Properties predicted by machine learning for known or invented materials.

When amorphous As53Sr29Mg18 oxide is calculated with ML-r2SCAN meta-GGA (remark: a learned potential made the glass), the per-atom formation energy is -2.48 eV atom⁻¹. We ran ML-r2SCAN meta-GGA on melt-quenched amorphous (GeO2)0.87(Sc2O3)0.096(Y2O3)0.034 (remark: a learned potential made the glass) and found that its per-atom formation energy is -2.38 eV atom⁻¹. We ran ML-r²SCAN+D3 on amorphous S32Ge6Se62 (remark: a learned potential made the glass) and found that its per-atom formation energy is 0.04 eV atom⁻¹. When melt-quenched amorphous (SiO2)0.789(Al2O3)0.143(TiO2)0.069 is calculated with ML-r2SCAN meta-GGA (remark: a learned potential made the glass), the per-atom formation energy is -2.96 eV atom⁻¹. We ran ML-r²SCAN+D3 on amorphous As27Ge20Se34Te19 (remark: a learned potential made the glass) and found that its per-atom formation energy is -0.02 eV atom⁻¹. We ran ML-r²SCAN+D3 on melt-quenched amorphous As8Se22S70 (remark: a learned potential made the glass) and found that its per-atom formation energy is 0.04 eV atom⁻¹. When melt-quenched amorphous Sb19Te57Se24 is calculated with ML-r²SCAN+D3 (remark: a learned potential made the glass), the per-atom formation energy is 0.01 eV atom⁻¹. We ran ML-r²SCAN+D3 on melt-quenched amorphous Si27As10Se63 (remark: a learned potential made the glass) and found that its per-atom formation energy is -0.32 eV atom⁻¹. We ran ML-r2SCAN meta-GGA on melt-quenched amorphous Si0.85Ti0.15O1.15N0.567 (remark: a learned potential made the glass) and found that its per-atom formation energy is -2.23 eV atom⁻¹. We ran ML-r2SCAN meta-GGA on amorphous Al40La35Ta14Si11 oxide (remark: a learned potential made the glass) and found that its per-atom formation energy is -3.34 eV atom⁻¹. When amorphous As19Sb18S43Te20 is calculated with ML-r²SCAN+D3 (remark: a learned potential made the glass), the per-atom formation energy is -0.06 eV atom⁻¹. When amorphous La59Ta26As15 oxide is calculated with ML-r2SCAN meta-GGA (remark: a learned potential made the glass), the per-atom formation energy is -3.24 eV atom⁻¹.